- cubic Co2MnGe(110) grown on orthorhombic Pt3Ge2(001): ML-r2SCAN+rVV10 (remark: this method failed a lab check) work of separation 3.03 J/m²
- Fm-3m Ir(110) on P-3m1 Cs2PtC2(11-20): ML-r2SCAN+rVV10 (remark: this method failed a lab check) work of separation 1.69 J/m²
- trigonal Sc2C(0001) grown on hexagonal MoTe2(0001): ML-r2SCAN+rVV10 (remark: this method failed a lab check) work of separation 1.46 J/m²
- cubic BaMoO3(111) grown on monoclinic AlGa3N4(010) [wurtzite (11-20)]: ML-r2SCAN+rVV10 (remark: this method failed a lab check) work of separation 2.37 J/m²
- hexagonal CdBr2(0001) [4H polytype] grown on orthorhombic MoO3(100), lattice match 2: ML-r2SCAN+rVV10 (remark: this method failed a lab check) work of separation 0.14 J/m²
- W(111) [Pm-3n] grown on tetragonal Bi2O2Se(112), lattice match 2: ML-r2SCAN+rVV10 (remark: this method failed a lab check) work of separation 3.12 J/m²
- orthorhombic MgTi2O5(110) grown on monoclinic SrBi2O4(100): ML-r2SCAN+rVV10 (remark: this method failed a lab check) work of separation 0.60 J/m²
- cubic SrSe(100) grown on cubic Cs2GeF6(110): ML-r2SCAN+rVV10 (remark: this method failed a lab check) work of separation 0.32 J/m²